ML-r2SCAN with hybrid band edges gives amorphous Ge0.6Lu0.4O1.8 on GaN (remark: a learned potential made the glass; this method failed a lab check) an electron barrier of 1.21 eV.